Predictions of a model fitted to DFT for possibly hypothetical materials (not first-principles results):

| Crystal | Theory | Remark | Interfacial work of separation [J/m^2] |
|---|---|---|---|
| monoclinic TaAs2 (10-1)/trigonal TiSe2 (0001) | ML-r²SCAN+rVV10 | this method failed a lab check | 0.3 |
| tetragonal TaP (101)/orthorhombic YAlO3 (001) | ML-r²SCAN+rVV10 | this method failed a lab check | 1.9 |
| tetragonal Ba2CaWO6 (110)/tetragonal AlInAs2 (112) [zincblende (110)] | ML-r²SCAN+rVV10 | this method failed a lab check | 1.0 |
| cubic CaS (100)/trigonal SiO2 (01-11) | ML-r²SCAN+rVV10 | this method failed a lab check | 1.2 |
| anti-bixbyite Mg3P2 (110)/cubic GaAs (110) | ML-r²SCAN+rVV10 | this method failed a lab check | 1.6 |
| cubic Ge (100)/orthorhombic InPO4 (011) | ML-r²SCAN+rVV10 | this method failed a lab check | 1.3 |
| P63/mmc Mg(0001) on P6322 CaTa4O11(11-22) | ML-r²SCAN+rVV10 | this method failed a lab check | 1.0 |
| hexagonal Mn5Ge3 (10-10)/tetragonal BaTe3 (100) | ML-r²SCAN+rVV10 | this method failed a lab check | 1.4 |
| tetragonal HfO2 (001)/orthorhombic Cu2SnTe3 (010) | ML-r²SCAN+rVV10 | this method failed a lab check | 0.4 |
| hexagonal Ta2AlC (0001)/zinc-blende AlSb (110), fit 2 | ML-r²SCAN+rVV10 | this method failed a lab check | 2.7 |
| Pm-3m TiRe(100) on Pnma Ca2Si(011) | ML-r²SCAN+rVV10 | this method failed a lab check | 2.9 |
| zinc-blende BeTe (110)/orthorhombic Sb2S3 (100) | ML-r²SCAN+rVV10 | this method failed a lab check | 0.3 |
| X1-La2SiO5 (100)/tetragonal Ir3Si (110) | ML-r²SCAN+rVV10 | this method failed a lab check | 1.8 |
| rhombohedral CuInO2 (01-12)/cubic In2O3 (100) | ML-r²SCAN+rVV10 | this method failed a lab check | 1.5 |
| Pm-3m CoGa(110) on F-43m ZnTe(110) | ML-r²SCAN+rVV10 | this method failed a lab check | 1.2 |
| β-Mo2N (001)/orthorhombic ZrGe2 (010) | ML-r²SCAN+rVV10 | this method failed a lab check | 3.2 |
| P6/mmm ScB2(10-11) on F-43m InSb(110), fit 2 | ML-r²SCAN+rVV10 | this method failed a lab check | 1.4 |
| TiO2 (101) [I41/amd]/orthorhombic YAlO3 (001), fit 2 | ML-r²SCAN+rVV10 | this method failed a lab check | 2.0 |
| monoclinic CuAl (001)/cubic LaRh2 (110), fit 2 | ML-r²SCAN+rVV10 | this method failed a lab check | 3.9 |
| orthorhombic Nb2C (201)/trigonal CaMg2Sb2 (0001) | ML-r²SCAN+rVV10 | this method failed a lab check | 1.9 |
| R-3m BaTiF6(01-12) on Pbam PbZrO3(001) | ML-r²SCAN+rVV10 | this method failed a lab check | 0.8 |
| trigonal Rb2PtC2 (10-10)/cubic VH2 (111) | ML-r²SCAN+rVV10 | this method failed a lab check | 0.4 |
| fcc Pd (100)/half-Heusler LiZnP (110) | ML-r²SCAN+rVV10 | this method failed a lab check | 2.7 |
| cubic ZrRh3 (110)/cubic Li2Te (110) | ML-r²SCAN+rVV10 | this method failed a lab check | 1.9 |
| orthorhombic RbO (011)/A15 Nb3Te (111) | ML-r²SCAN+rVV10 | this method failed a lab check | 1.6 |
| α-Li3N (11-20)/cubic ZnSe (110) | ML-r²SCAN+rVV10 | this method failed a lab check | 1.2 |
| rock-salt NdS (100)/trirutile MgSb2O6 (001) | ML-r²SCAN+rVV10 | this method failed a lab check | 3.9 |
| rutile RuO2 (110)/hexagonal Pt2Si3 (0001) | ML-r²SCAN+rVV10 | this method failed a lab check | 2.8 |
| cubic ScF3 (110)/hexagonal Si3N4 (0001) | ML-r²SCAN+rVV10 | this method failed a lab check | 2.3 |
| InSe (0001) [P-6m2]/orthorhombic BaCO3 (001) | ML-r²SCAN+rVV10 | this method failed a lab check | 0.2 |
| P-3m1 SnS2(0001) on C2/m Y2Si2O7(110) | ML-r²SCAN+rVV10 | this method failed a lab check | 0.3 |
| monoclinic CuAl (10-1)/hexagonal CrSi2 (10-10) | ML-r²SCAN+rVV10 | this method failed a lab check | 3.2 |